Machine-learning estimates, not calculations

Vacancy-mediated sulfur diffusion on the oxygen sublattice in bixbyite Y₂O₃ (q = +2) was studied in ML-predicted r²SCAN, where its migration barrier equals 1.94 eV. W migration by the vacancy mechanism in GaSb [F-43m] (zinc-blende, on Ga's site, paired with a vacancy of Ga, charge +1) was studied in ML-predicted HSE, where its migration barrier equals 2.01 eV. Indium interstitial migration in tetragonal ZrO₂ (q = +1) was studied in ML-predicted HSE, where its migration barrier equals 1.43 eV. Zirconium interstitial migration in rhombohedral YOF (q = +4) was studied in ML-estimated r²SCAN, where its migration barrier equals 2.15 eV.